Estimated by a model fitted to DFT

formula  functional  remark  result
I-4 Cu2ZnSnS4(001) covered by P-43m Cu3TaS4(100)  ML-predicted r²SCAN+rVV10  -  interface separation energy 1.27 J m⁻²
P-4m2 AlGaAs2(112) [zincblende (110)] covered by Im-3m Ta(110)  ML-predicted r²SCAN+rVV10  this method failed a lab check: work of separation  interface separation energy 2.64 J m⁻²
F-43m ZnS(110) covered by R-3m RbTmS2(0001)  ML-predicted r²SCAN+rVV10  -  interface separation energy 0.2 J m⁻²
Pm-3m NdHg(100) on I4/mmm Sr4As2O(001)  ML-predicted r²SCAN+rVV10  this method failed a lab check: work of separation  interface separation energy 1.06 J m⁻²
Pm-3m PrMg(111) covered by Pm-3m SmRh(110)  ML-predicted r²SCAN+rVV10  -  interface separation energy 2.27 J m⁻²
Fm-3m Tl2PtCl6(111) covered by R-3m KHoS2(0001)  ML-predicted r²SCAN+rVV10  -  interface separation energy 0.43 J m⁻²
Fm-3m TiN(100) on Cmcm LaRh(001)  ML-predicted r²SCAN+rVV10  -  interface separation energy 1.57 J m⁻²
La(111)/GaPO4(01−12) (berlinite structure) interface  ML-predicted r²SCAN+rVV10  this method failed a lab check: a work of adhesion's change between two substrates  work of interfacial separation per unit area 2.46 J m⁻²
Fm-3m Al(110) on Cmcm Ta3N5(001)  ML-predicted r²SCAN+rVV10  this method failed a lab check: work of separation  interface separation energy 1.8 J m⁻²
Im-3m Fe(100) on Ibam SiSe2(010)  ML-predicted r²SCAN+rVV10  this method failed a lab check: work of separation  interface separation energy 1.88 J m⁻²
P-3m1 Ba3MgNb2O9(0001) covered by P63/mmc BaNiO3(10-10)  ML-predicted r²SCAN+rVV10  -  interface separation energy 1.61 J m⁻²
R-3m Ca2AsI(0001) covered by P-3m1 Nd2O3(01-11)  ML-predicted r²SCAN+rVV10  -  interface separation energy 0.29 J m⁻²
P42/mnm TiO2(101) covered by I-42d AgInSe2(110)  ML-predicted r²SCAN+rVV10  -  interface separation energy 0.44 J m⁻²
P6/mmm YSi2(10-11) on F-43m SiGe(110)  ML-predicted r²SCAN+rVV10  this method failed a lab check: work of separation  interface separation energy 1.79 J m⁻²
Pnma AlO2H(100) covered by I41/amd WB(112)  ML-predicted r²SCAN+rVV10  this method failed a lab check: work of separation  interface separation energy 0.59 J m⁻²
P-3m1 Pr2O2Se(0001) covered by Pm-3m SmRh(110)  ML-predicted r²SCAN+rVV10  this method failed a lab check: work of separation  interface separation energy 1.55 J m⁻²
I222 Ag2BaSnS4(010) covered by Pmmn RuB2(100)  ML-predicted r²SCAN+rVV10  this method failed a lab check: work of separation  interface separation energy 1.51 J m⁻²
Ni(111)/MgTiO3(10−14) (ilmenite structure) interface  ML-predicted r²SCAN+rVV10  this method failed a lab check: a work of adhesion's change between two substrates  work of interfacial separation per unit area 1.28 J m⁻²
P-3m1 Ba5Nb4O15(0001) covered by R-3m Y2C(0001)  ML-predicted r²SCAN+rVV10  this method failed a lab check: work of separation  interface separation energy 1.72 J m⁻²
P-4m2 AlGaAs2(001) [zincblende (100)] covered by Fm-3m TaC(100)  ML-predicted r²SCAN+rVV10  this method failed a lab check: work of separation  interface separation energy 0.86 J m⁻²
F-43m GaN(110) covered by Fd-3m HfMo2(110)  ML-predicted r²SCAN+rVV10  this method failed a lab check: work of separation  interface separation energy 3.81 J m⁻²
Cmcm Hf3AlN(010) on P63/mcm Hf5Si3(10-10)  ML-predicted r²SCAN+rVV10  -  interface separation energy 4.16 J m⁻²
Fm-3m Cu(100) on Pbca PdS2(001)  ML-predicted r²SCAN+rVV10  this method failed a lab check: work of separation  interface separation energy 1.31 J m⁻²
P-3m1 CaMg2Bi2(0001) covered by Im-3m Ta(111)  ML-predicted r²SCAN+rVV10  this method failed a lab check: work of separation  interface separation energy 2.59 J m⁻²
P3221 CaIr2P2(10-10) covered by P213 OsSi(100)  ML-predicted r²SCAN+rVV10  -  interface separation energy 2.83 J m⁻²
P6322 Ni3N(0001) covered by I4/mmm Gd2BiO2(101)  ML-predicted r²SCAN+rVV10  -  interface separation energy 1.96 J m⁻²
P21/m HfS3(001) covered by Im-3m Nb(110)  ML-predicted r²SCAN+rVV10  this method failed a lab check: work of separation  interface separation energy 3.08 J m⁻²
R-3m PdCoO2(01-12) on C2/c CaAl4O7(100)  ML-predicted r²SCAN+rVV10  this method failed a lab check: work of separation  interface separation energy 0.8 J m⁻²
Fm-3m ThSe(100) covered by Fd-3m HfW2(100)  ML-predicted r²SCAN+rVV10  -  interface separation energy 2.54 J m⁻²
R-3m CuGaO2(11-20) covered by P4/mmm FePt(101)  ML-predicted r²SCAN+rVV10  this method failed a lab check: work of separation  interface separation energy 1.5 J m⁻²
Pnma Pt3Ge2(001) covered by Cmcm ScGe(010)  ML-predicted r²SCAN+rVV10  -  interface separation energy 2.22 J m⁻²
P4/nmm CaHI(001) on P-3m1 MgBr2(0001)  ML-predicted r²SCAN+rVV10  -  interface separation energy 0.16 J m⁻²